Estimates for ideal, clean interfaces

surrogate r²SCAN+rVV10 run on α-W(110) on top of orthorhombic Pd3B(010) finished: work of separation = 4.2 J/m²
surrogate r²SCAN+rVV10 run on Fm-3m HoS(100) on Fm-3m Al(110) finished: work of separation = 1.3 J/m²